# Predictions of a model fitted to DFT for possibly hypothetical materials (not calculations)

When Ga2Zn2Si (space group P-3m1) is calculated with ML-DFT-r2SCAN, the average sound velocity is 2.19 km/s.

We ran ML-DFT-r2SCAN on Ru6ZnAl5 (space group Cmmm, no. 65) and found that its average sound velocity is 4.09 km/s.

When HfVPd3Pt3 (space group P63/mmc) is calculated with ML-DFT-r2SCAN, the average sound velocity is 2.61 km/s.

When Ba3AsN (space group P63/mmc, no. 194) is calculated with ML-r2SCAN+rVV10, the average sound velocity is 1.88 km/s.

When La6Zr3Al21Ga4Co2 (space group P-4m2, no. 115) is calculated with ML-DFT-r2SCAN, the average sound velocity is 3.81 km/s.

We ran ML-DFT-r2SCAN on Ca2CrRhO6 (space group P21/c, no. 14) and found that its average sound velocity is 4.77 km/s.

When CuPd6RuPt5 (space group Pnma, no. 62) is calculated with ML-DFT-r2SCAN, the average sound velocity is 2.47 km/s.

When full-Heusler Rh2MnSi is calculated with ML-DFT-r2SCAN, the average sound velocity is 3.26 km/s.

When AgNiGaF6 (space group P-1, no. 2) is calculated with ML-r2SCAN+U, the average sound velocity is 2.18 km/s.

We ran ML-DFT-r2SCAN on Sc4IrGa3 (space group Pmmm, no. 47) and found that its average sound velocity is 2.94 km/s.

When La4C5 (space group P2, no. 3) is calculated with ML-DFT-r2SCAN, the average sound velocity is 2.60 km/s.

When PuF3 (space group P63/m, no. 176) is calculated with ML-r2SCAN+rVV10, the average sound velocity is 2.37 km/s.

When Hf3ZrIn4Cu4Ag8 (space group Amm2) is calculated with ML-DFT-r2SCAN, the average sound velocity is 2.36 km/s.

When Rb4SnS4 (space group P-1, no. 2) is calculated with ML-DFT-r2SCAN, the average sound velocity is 1.71 km/s.

When NbIr5Al4 (space group P4/mmm, no. 123) is calculated with ML-DFT-r2SCAN, the average sound velocity is 3.59 km/s.

When Zn3FeSi2Au16 (space group P2/m, no. 10) is calculated with ML-DFT-r2SCAN, the average sound velocity is 1.34 km/s.

We ran ML-DFT-r2SCAN on Ag2HgTiS4 (space group I-4, no. 82) and found that its average sound velocity is 1.68 km/s.

We ran ML-DFT-r2SCAN on Sc6Al2In (space group Fm-3m) and found that its average sound velocity is 3.80 km/s.

When Mn4PdMg (space group C2/m, no. 12) is calculated with ML-DFT-r2SCAN, the average sound velocity is 3.08 km/s.

When Nb2FeCu12 (space group P-4n2, no. 118) is calculated with ML-DFT-r2SCAN, the average sound velocity is 2.84 km/s.

When Ti7Mn2PN3O3 (space group P63/mmc, no. 194) is calculated with ML-DFT-r2SCAN, the average sound velocity is 5.17 km/s.

When Sr2CoSeS6 (space group P-1, no. 2) is calculated with ML-r2SCAN+U, the average sound velocity is 2.18 km/s.

We ran ML-DFT-r2SCAN on Lu16AgPd3S4N8 (space group P-6m2, no. 187) and found that its average sound velocity is 2.81 km/s.

We ran ML-r2SCAN+rVV10 on C12H8ZnN10S2 (space group Aea2) and found that its average sound velocity is 2.32 km/s.